Machine-learning estimates, not calculations

We ran estimated HSE on Ti_{Ga}-C_{i} in GaN and found that its binding energy (positive if they attract) (Ti_Ga(0) + C_i(-1) → Ti_Ga–C_i(-1)) is 1.48 eV. When La_{Si}-Be_{i} in beta-Si3N4 is calculated with estimated HSE, the binding energy (positive if they attract) (La_Si(-1) + Be_i(0) → La_Si–Be_i(-1)) is 0.59 eV. We ran ML-estimated HSE on Mg_{Sn}-Cr_{i} in rutile SnO2 and found that its binding energy (positive if they attract) (Mg_Sn(-2) + Cr_i(+2) → Mg_Sn–Cr_i(0)) is 2.79 eV. When N on Si's site next to Ti on Si's site in 4H-SiC in P63mc is calculated with surrogate HSE, the binding energy (positive if they attract) (N_Si(+1) + Ti_Si(0) → N_Si–Ti_Si(+1)) is 0.32 eV. We ran ML-predicted HSE on Pt_{Si}-Sc_{Si} in Si and found that its binding energy (positive if they attract) (Pt_Si(+1) + Sc_Si(-1) → Pt_Si–Sc_Si(0)) is 1.21 eV. When Ge_{In}-Mn_{i} in bixbyite In2O3 in Ia-3 is calculated with estimated HSE, the binding energy (positive if they attract) (Fermi level at the host's own trapped hole's level) is -1.23 eV. When Ag_{La}-Sn_{La} in hexagonal La2O3 is calculated with surrogate HSE, the binding energy (positive if they attract) (Ag_La(-1) + Sn_La(+1) → Ag_La–Sn_La(0)) is 0.49 eV. When Mg_{Hf}-O_{i} in baddeleyite-type HfO2 is calculated with estimated HSE, the binding energy (positive if they attract) (Fermi level at the conduction band's bottom) is -0.52 eV. When Cl_{S}-Li_{i} in 2H-MoS2 in P6_3/mmc is calculated with ML-estimated HSE, the binding energy (positive if they attract) (Cl_S(0) + Li_i(+1) → Cl_S–Li_i(+1)) is -0.05 eV. When Zn_{Y}-V_{Y} in cubic Y2O3 is calculated with estimated HSE, the binding energy (positive if they attract) (Fermi level at mid-gap) is -0.44 eV. When C_{i}-Cl_{i} in Ge is calculated with ML-predicted HSE, the binding energy (positive if they attract) (C_i(-1) + Cl_i(0) → C_i–Cl_i(-1)) is 1.67 eV. We ran ML-estimated HSE on Ga_{Al}-C_{i} in rhombohedral LaAlO3 in R-3c and found that its binding energy (positive if they attract) (Ga_Al(0) + C_i(+4) → Ga_Al–C_i(+4)) is 0.17 eV. When S on O's site next to S on O's site in cubic Sc2O3 in Ia-3 is calculated with surrogate HSE, the binding energy (positive if they attract) (between neutral defects) is 0.29 eV. When Al on Si's site next to interstitial Ni in Si2N2O in Cmc21 is calculated with estimated HSE, the binding energy (positive if they attract) (Al_Si(-1) + Ni_i(+1) → Al_Si–Ni_i(0)) is 1.15 eV. When Ti_{Ge}-Y_{Ge} in alpha-quartz GeO2 in P3_121 is calculated with ML-estimated HSE, the binding energy (positive if they attract) (Ti_Ge(0) + Y_Ge(+1) → Ti_Ge–Y_Ge(+1)) is 0.66 eV. When Ga_{Hf}-H_{i} in ordered Hf0.5Zr0.5O2 in Pc (ordered alloy) is calculated with ML-HSE, the binding energy (positive if they attract) (between neutral defects) is 5.02 eV. When H_{i}-N_{i} in anatase (TiO2) is calculated with estimated HSE, the binding energy (positive if they attract) (H_i(+1) + N_i(+1) → H_i–N_i(+2)) is 0.24 eV. We ran ML-HSE on As on O's site next to Li on In's site in InGaZnO4 in P2/m (an ordered alloy) and found that its binding energy (positive if they attract) (As_O(+1) + Li_In(-2) → As_O–Li_In(-1)) is 1.66 eV. We ran estimated HSE on Ca on Ga's site next to a vacancy of O in beta-Ga2O3 in C2/m and found that its binding energy (positive if they attract) (Ca_Ga(-1) + v_O(0) → Ca_Ga–v_O(-1)) is 0.31 eV. We ran ML-estimated HSE on Te_{O}-Y_{Al} in α-Al2O3 in R-3c and found that its binding energy (positive if they attract) (Te_O(+4) + Y_Al(0) → Te_O–Y_Al(+4)) is 1.16 eV. When Mn on Si's site next to Y on Ge's site in zinc-blende SiGe in F-43m (an ordered alloy) is calculated with estimated HSE, the binding energy (positive if they attract) (Fermi level at mid-gap) is 0.53 eV. We ran ML-HSE on antisite nitrogen on the boron sublattice neighboring vanadium in an interstitial position in h-BN in P6_3/mmc and found that its binding energy (positive if they attract) (N_B(0) + vanadium_i(+2) → N_B–vanadium_i(+2)) is 1.81 eV. We ran surrogate HSE on B on Zr's site next to interstitial O in monoclinic ZrO2 in P21/c and found that its binding energy (positive if they attract) (B_Zr(-1) + O_i(-2) → B_Zr–O_i(-3)) is 0.41 eV. When Lu on Al's site next to Re on Al's site in wurtzite AlN in P63mc is calculated with ML-predicted HSE, the binding energy (positive if they attract) (Lu_Al(0) + Re_Al(0) → Lu_Al–Re_Al(0)) is 0.3 eV.